Machine-learning estimates, not calculations

ML-estimated r²SCAN+rVV10 gives tetragonal Ga2Te5(100) covered by hcp Tl(10-10) (remark: this method failed a lab check: work of separation) a work of separation of 0.55 J/m².